Surrogate-model predictions

{"formula": "Cmcm YSi (010)/I4/mmm Tb2O2Te (101) stack", "xc": "estimated r2SCAN+rVV10", "remark": "this method failed a lab check: work of separation", "interfacial work of separation [J m-2]": 1.52}
{"formula": "Ga(010) on BaO(001) (rock salt structure)", "xc": "estimated r2SCAN+rVV10", "remark": "this method failed a lab check: a work of adhesion's change between two substrates", "interfacial work of separation [J m-2]": 0.97}
{"formula": "P21/c LaVO4 (010)/P-3m1 Pr2O3 (0001) stack", "xc": "estimated r2SCAN+rVV10", "interfacial work of separation [J m-2]": 1.1}
{"formula": "Pm-3m LaSn3(100) on P63/m Nb3S4(11-20)", "xc": "estimated r2SCAN+rVV10", "interfacial work of separation [J m-2]": 1.24}
{"formula": "Fm-3m NiO (100)/P63/mmc YCuO2 (11-20) stack", "xc": "estimated r2SCAN+rVV10", "interfacial work of separation [J m-2]": 1.38}
{"formula": "Pm-3n W (110)/P-4m2 AlInP2 (112) [zincblende (110)] stack", "xc": "estimated r2SCAN+rVV10", "remark": "this method failed a lab check: work of separation", "interfacial work of separation [J m-2]": 3.06}
{"formula": "Immm Na2PtO2 (011)/Pnma GeSe (100) stack", "xc": "estimated r2SCAN+rVV10", "interfacial work of separation [J m-2]": 0.52}
{"formula": "Fm-3m Co (100)/P63mc MoN (10-10) stack", "xc": "estimated r2SCAN+rVV10", "interfacial work of separation [J m-2]": 3.97}
{"formula": "Sb (0001)/Si-terminated A15-structured Mo3Si (110)", "xc": "estimated r2SCAN+rVV10", "remark": "this method has passed no lab check, and failed one on pairs that react", "interfacial work of separation [J m-2]": 1.14}
{"formula": "Pm-3m CoGa (110)/I4/mmm Cs2HgO2 (110) stack", "xc": "estimated r2SCAN+rVV10", "remark": "this method failed a lab check: work of separation", "interfacial work of separation [J m-2]": 0.6}
{"formula": "P-3m1 HfSe2 (0001)/R-3m NaHoS2 (10-11) stack", "xc": "estimated r2SCAN+rVV10", "interfacial work of separation [J m-2]": 0.25}
{"formula": "I23 Bi12GeO20 (100)/F-43m BeS (100) stack", "xc": "estimated r2SCAN+rVV10", "interfacial work of separation [J m-2]": 1.4}
{"formula": "I4/mmm TaNi2(112) on F-43m InSb(110)", "xc": "estimated r2SCAN+rVV10", "remark": "this method failed a lab check: work of separation", "interfacial work of separation [J m-2]": 2.18}
{"formula": "Fm-3m RbF (100)/P213 ZrOS (110) stack", "xc": "estimated r2SCAN+rVV10", "interfacial work of separation [J m-2]": 0.6}
{"formula": "Fm-3m CaF2(111) on P-3m1 BaMg2P2(0001)", "xc": "estimated r2SCAN+rVV10", "interfacial work of separation [J m-2]": 0.5}
{"formula": "Pm-3m BaSnO3 (110)/I41/a BaMoO4 (001) stack", "xc": "estimated r2SCAN+rVV10", "interfacial work of separation [J m-2]": 1.13}
{"formula": "Pm-3m TmTl (111)/F-43m BN (111)A stack", "xc": "estimated r2SCAN+rVV10", "remark": "this method failed a lab check: work of separation", "interfacial work of separation [J m-2]": 3.06}
{"formula": "P-43m Cu3TaS4 (100)/Fm-3m LiF (100) stack", "xc": "estimated r2SCAN+rVV10", "interfacial work of separation [J m-2]": 0.44}
{"formula": "CuAu(101) on La2O3(0001) (A-type sesquioxide structure)", "xc": "estimated r2SCAN+rVV10", "remark": "this method failed a lab check: a work of adhesion's change between two substrates", "interfacial work of separation [J m-2]": 0.82}
{"formula": "Pm-3m SrHg (111)/Pm-3m YbPd (111) stack", "xc": "estimated r2SCAN+rVV10", "interfacial work of separation [J m-2]": 1.81}
{"formula": "I4/mcm Zr2Ni (110)/Fm-3m SnTe (111) stack", "xc": "estimated r2SCAN+rVV10", "remark": "this method failed a lab check: work of separation", "interfacial work of separation [J m-2]": 2.55}
{"formula": "I41md TaP (103)/F-43m BeS (110) stack", "xc": "estimated r2SCAN+rVV10", "remark": "this method failed a lab check: work of separation", "interfacial work of separation [J m-2]": 0.49}
{"formula": "Im-3m Mo(100) on Fd-3m LaRh2(110)", "xc": "estimated r2SCAN+rVV10", "interfacial work of separation [J m-2]": 4.21}
{"formula": "P63/mmc C (0001)/P21/m HfTe3 (001) stack", "xc": "estimated r2SCAN+rVV10", "interfacial work of separation [J m-2]": 0.29}